Output of a DFT surrogate for real and hypothetical materials

bilayer LuPS4 / ML-r2SCAN+rVV10 (remark: this method failed a lab check) / work of separation 0.228 J/m2
CaGd3Mg3Ni2 intermetallic [Imm2, No. 44] / ML-r2SCAN / incompressibility 46.7 GPa
TaW8Mo3 intermetallic [C2/m, No. 12], single Mo ↔ W site swap, charge: 0 / ML-r2SCAN / energy cost of swapping two nearby atoms -0.13 eV
BaHo2CoO5 [Pnma] / ML-r2SCAN+U / incompressibility 139 GPa
In4Ge4Sb3PSe4 [P3m1, No. 156] / ML-r2SCAN+rVV10 / modulus of rigidity 19.3 GPa
lutetium vanadium oxide (LuVO4) [I4_1/a, No. 88], Cu interstitial / ML-r2SCAN with HSE06 band edges (remark: further charges may be stable) / E(0/1+) - E_VBM 3.20 eV
calcium rhodium tin silicide (CaRh3SnSi) [P-6m2, No. 187] / ML-r2SCAN / formation energy per atom -0.77 eV/atom
KCuHfSeS2 [Cmcm, No. 63] / ML-HSE06 / estimated band-gap energy 1.34 eV
Cu4MnSb2S6 [P2_1/c, No. 14] / ML-r2SCAN and PBEsol+U / high-frequency relative permittivity 12.6
rubidium silver iodide (RbAgI2) [C2/c, No. 15], (010)-oriented surface / ML-r2SCAN / γ_surf 0.11 J/m2
crystalline LaAlN2 on amorphous ZrO2 with 7 O/nm² between them / ML-r2SCAN (remark: a learned potential made the glass; this method failed a lab check) / effective work function (EWF) 4.10 eV
Mo8P5/β-Ga2O3(100) interface / ML-r2SCAN / specific interfacial energy 1.63 J/m2
interface between a-P0.9Y0.1O2.4 and 1L-MoSe2 / ML-r2SCAN with hybrid band edges (remark: a learned potential made the glass; this method failed a lab check) / conduction band offset ΔEc (positive if lower in MoSe2) 2.43 eV
Cd7Zn8SnSe8S8 [P1, No. 1] / ML-G0W0 with spin-orbit coupling / estimated band-gap energy 1.55 eV
Sc5Ir intermetallic [C2/m, No. 12] / ML-r2SCAN / formation energy per atom -0.37 eV/atom
a-Y0.48Al0.4Sr0.12O1.44 / ML-r2SCAN (remark: a learned potential made the glass) / static dielectric constant 13.8
HgLu10O16 [R3m], (0001) surface / ML-r2SCAN+rVV10 / γ_surf 1.01 J/m2
K2VBrF5 [I-4m2, No. 119] / ML-HSE06 / high-frequency relative permittivity 2.28
barium titanium oxide (BaTi5O11) [P2_1/c, No. 14], P interstitial / an ML model of the study of a defect (r2SCAN, against HSE06's band edges) (remark: further charges may be stable) / defect formation energy for a midgap Fermi level, minimized over the allowed atomic chemical potentials -2.72 eV
vanadium manganese hydride (VMn3H) [Pm-3m, No. 221] / ML-r2SCAN / formation energy per atom -0.06 eV/atom
Ra(ClO4)2 [P2/c, No. 13] / ML-DD-RSH-CAM with spin-orbit coupling / estimated band-gap energy 10.88 eV
KGaP4O12 [C2/m], neutral O vacancy, O-rich / ML-r2SCAN / defect formation energy 3.86 eV
arsenolamprite (As), Ge at infinite dilution / ML-r2SCAN+rVV10 / heat of solution ΔH_sol from the pure element 0.24 eV
a-Ga0.19Ge0.29Se0.52 / ML-r2SCAN+D3 (remark: a learned potential made the glass) / formation energy -0.30 eV/atom
TeAsIrPt [R3m], neutral As vacancy, As-rich / ML-r2SCAN / defect formation energy 2.16 eV
CsAlSi3P4 [P2_1/m, No. 11], P vacancy, Δμ at the growth limit of lowest defect ΔHf / ML-r2SCAN with HSE06 band edges (remark: further charges may be stable) / defect formation energy at mid-gap 2.10 eV
W, Cu at infinite dilution / ML-r2SCAN / heat of solution ΔH_sol from the pure element 1.63 eV
I41/a BaAu2O4(100) on P-3m1 Cs2PtC2(10-10) / ML-r2SCAN+rVV10 with HSE06 band edges / valence band offset ΔEv (positive if lower in Cs2PtC2) -1.68 eV
iron oxide (Fe3O4) [P4_1, No. 76], T = 300 K / ML-r2SCAN+U / lattice contribution to thermal conductivity in the isotopically pure limit 8.0 W m-1 K-1
NiAl(110) on rock salt-type LiF(110) / ML-r2SCAN+rVV10 with HSE06 band edges / Ec − EF at the interface 5.41 eV
FeNi3/ZnO(000-1) interface / ML-r2SCAN with HSE06 band edges (remark: this method failed a lab check) / Ec − EF at the interface 0.04 eV
KNaTeO3·3H2O [P31c, No. 159] / ML-HSE06 / high-frequency relative permittivity 2.51